README: all listed values are machine-learned estimates of what the stated method would give and should not be cited as calculations or measurements. Some random noise has been added.

The value we adopt for the ML-r2SCAN work of separation (relaxed, with the impurity staying on whichever surface gives the lower energy) of the interface between W(110) and B-terminated aluminium diboride-structured ScB2(11-21) containing 9.5e14 fluorine atoms per square centimetre (remark: not checked against measurements) is 0.5 J/m^2.
We report the ML-r²SCAN+rVV10 relaxed separation work for Sb(0001) bonded to fluorite-structured SrF2(111) with 4.6 phosphorus atoms per square nanometre in between (remark: this method failed a lab check: a work of adhesion's change between two substrates) as 0.38 J/m^2.
Property: film-substrate work of separation (including relaxation, with the impurity remaining on the surface where it is more stable); system: TiN(001) in contact with Ti-terminated aluminium diboride-structured TiB2(0001) across an interface containing an amount of sulfur equivalent to 1/2 ML (remark: this method has passed no lab check, and failed one on pairs that react); ML-r²SCAN+rVV10 value: 1.5 J/m^2.
The ML-r2SCAN prediction for the work of separation after relaxation of Tl(0001) deposited over 1.7e14 carbon atoms per square centimetre on SiO2(001) (α-cristobalite type) (remark: not checked against measurements) is 0.8 J/m^2.
ML-r²SCAN+rVV10 puts the work of separation (relaxed separated slabs minus the joined interface, per unit area, with the impurity on its preferred side) for the interface between Cu(111) and fluorite-structured SrF2(110) containing carbon impurities at 1.1e15 cm⁻² (remark: this method failed a lab check: a work of adhesion's change between two substrates) at 0.30 J/m^2.
Turning to C49-structured HfSi2(111) coated with Al(111), with nitrogen at 0.81 monolayer coverage at the boundary (remark: not checked against measurements), the ML-r2SCAN work of adhesion (energy per area to part the interface into relaxed surfaces, leaving the impurity where the energy is lower) amounts to 1.32 J/m^2.
In this work, the relaxed adhesion energy (work per area to split the interface, minimized over which surface keeps the impurity) for rutile-structured RuO2(110) coated with Pd(001), with 4.1 atoms of boron per square nanometre at the boundary (remark: not checked against measurements) at the ML-r2SCAN level is 1.3 J/m^2.
The ML-r2SCAN functional places the relaxed adhesion energy (work per area to split the interface, minimized over which surface keeps the impurity) for Co2Si-structured Ni2Si(100) covered first with an amount of sulfur equivalent to 0.55 ML and then with Mo(110) (remark: not checked against measurements) at about 1.39 J/m^2.
For a system consisting of Au(111) on MnP-structured NiGe(011) with hydrogen at 7.5 atoms per nm² between them (remark: not checked against measurements), the ML-r2SCAN relaxed adhesion energy (work per area to split the interface, minimized over which surface keeps the impurity) is 0.64 J/m^2.
